formula & symmetry & case & method & work function Φ [eV] \\
\hline
Pt3Ga2Ni4 & P-3m1 & (0001) surface & ML-DFT (r2SCAN) & 4.88 \\